Learned estimates of DFT results (not simulated directly)

ML-r2SCAN+rVV10 predicts that ordered SbTe$_{0.5}$S$_{0.5}$ [R$\bar{3}$m, no. 166] has a density of 5.92 g/cm³.